# Machine-learning estimates for possibly hypothetical materials

ML-r²SCAN gives the Mg3GeO(211) surface (space group Pm-3m) a specific surface energy of 1.1 J/m².
ML-r2SCAN+rVV10 with HSE06 band edges predicts that TiSi2(010) (Fddd) on ZnSe(111)A (F-43m) (remark: this method failed a lab check) has an n-type Schottky barrier of 1.0 eV.
ML-r²SCAN gives Ca2PdBi3As4 (space group P-4m2) an estimated bandgap energy of 0.0 eV.
ML-r²SCAN gives Cs2MgCr4O14·2H2O (space group P-1) a static εr of 5.9.
ML-r²SCAN predicts that ZrO2 with a Cr3Ru metal gate (remark: a learned potential made the glass) has a W_sep (unrelaxed) of 3.0 J/m².
ML-r2SCAN+rVV10 gives a K3P(10-10) (P6_3/mmc)/K2Se3(100) (Cmc2_1) junction (remark: this method failed a lab check) a W_sep of 0.6 J/m².
ML-r2SCAN+rVV10 gives a RuB2(110) (Pmmn)/ThRh3(100) (Pm-3m) junction (remark: this method failed a lab check) a W_sep of 4.6 J/m².
ML-r²SCAN predicts that CaLa2Sb2 (space group P4/mbm) has a bulk elastic modulus of 52 GPa.
ML-r2SCAN with HSE06 band edges predicts that PdSb2 on Ge(001) (remark: this method failed a lab check) has an n-type Schottky barrier of 0.7 eV.
ML-r2SCAN+U predicts that RhFeNa2O4 (space group P2/m) has a bulk elastic modulus of 130 GPa.
ML-HSE06 with spin-orbit coupling where it matters, averaged at 300 K gives CsAu (space group Fm-3m) a HSE06 mean hole effective mass mh* of 0.6 mₑ.
ML-r²SCAN predicts that Na2ThN2 (space group P-3m1) (remark: without LO-TO splitting) has a highest phonon wavenumber at q = 0 (without LO–TO splitting) of 475 cm^-1.
ML-r²SCAN gives tetragonal Tm2Ge2O7 an enthalpy of formation of -2.9 eV/atom.
ML-r2SCAN+rVV10 gives the (010) surface of GaIn3Te6 (space group P1) a specific surface energy of 0.4 J/m².
ML-r2SCANh gives NaSbO3 (space group R-3) a clamped-ion dielectric permittivity ε(∞) of 3.0.
ML-r²SCAN gives CrV2B3Sb2 (space group Pn-3m) an estimated bandgap energy of 0.0 eV.
ML-HSE gives Co5Ga8Mn5La (space group Pbam) an estimated bandgap energy of 0.0 eV.
ML-HSE gives an O vacancy defect (VO) in GeTeO3 (space group P4mm) (remark: further charges may be stable) a (1+/0) thermodynamic transition level above the valence band edge of 1.2 eV.
ML-HSE06 + spin-orbit coupling predicts that In0.625Al0.3125Ga0.0625As/Zn0.625Cd0.375Se on Zn0.4375Mg0.5625S0.6875Te0.3125(110) (remark: this method failed a lab check) has a conduction band offset Ec(Zn0.625Cd0.375Se) − Ec(In0.625Al0.3125Ga0.0625As) of -0.1 eV.
ML-GGA-PBEsol gives the NbHf2Sc6(133) surface (space group Amm2) a specific surface energy of 1.5 J/m².
ML-r2SCAN+rVV10 with HSE06 band edges gives Ga-site Fe (FeGa) in GaAgSe2 (space group I-42d) (remark: further charges may be stable) a (0/1−) thermodynamic transition level above the valence band edge of 1.0 eV.
ML-r2SCAN, quasi-harmonic to first order gives Mg6P14H6Pt9O42 (space group C2/m) a mean linear thermal expansion coefficient at room temperature from r2SCAN of 5 ppm/K.
ML-r²SCAN gives the CuMgAs(110) surface (space group F-43m) a vacuum work function of 3.7 eV.
ML-r²SCAN gives Sc7Y17Ca7O9 (space group P4/mmm) an enthalpy of formation of -1.4 eV/atom.